Machine-learning estimates, not calculations

At the estimated r2SCAN+rVV10 level, cubic LaSn3 (111) on a tetragonal FeNi (101) substrate shows a separation work of 2.76 J/m^2.
At the estimated r2SCAN+rVV10 level, cubic DyH2 (111) on an InSe (0001) (P-6m2) substrate (remark: this method failed a lab check: work of separation) shows a separation work of 0.74 J/m^2.
According to estimated r2SCAN+rVV10, Fe (110) on Ca-terminated CaTiO3 (010) (remark: this method failed a lab check: a work of adhesion's change between two substrates) has an ideal work of separation (W_sep) of 1.37 J/m^2.
At the estimated r2SCAN+rVV10 level, Ce (111) on KCl (110) (remark: this method failed a lab check: a work of adhesion's change between two substrates) shows an ideal work of separation (W_sep) of 0.6 J/m^2.
According to estimated r2SCAN+rVV10, cubic ScNi2 (110) on a hexagonal CdSe (11-20) substrate (remark: this method failed a lab check: work of separation) has a separation work of 2 J/m^2.
At the estimated r2SCAN+rVV10 level, tetragonal NbAs (101) on a hexagonal Ti3AlC2 (0001) substrate shows a separation work of 3.67 J/m^2.
At the estimated r2SCAN+rVV10 level, Pm-3m KMgF3(110) on R-3m TlBiS2(0001) shows a separation work of 0.22 J/m^2.
According to estimated r2SCAN+rVV10, rhombohedral Ni3C (01-12) on a tetragonal Fe2B (101) substrate has a separation work of 4.07 J/m^2.
At the estimated r2SCAN+rVV10 level, cubic ThGe (100) on a cubic Cr (110) substrate shows a separation work of 2.75 J/m^2.
According to estimated r2SCAN+rVV10, monoclinic Cu2SiS3 (010) on a cubic BaZrO3 (110) substrate has a separation work of 1.51 J/m^2.
According to estimated r2SCAN+rVV10, tetragonal TaP (001) on a cubic CdTe (110) substrate (remark: this method failed a lab check: work of separation) has a separation work of 2.08 J/m^2.
According to estimated r2SCAN+rVV10, Ag (111) on Ta-terminated Ta2AlC (0001) (remark: this method has passed no lab check, and failed one on pairs that react) has an ideal work of separation (W_sep) of 3.14 J/m^2.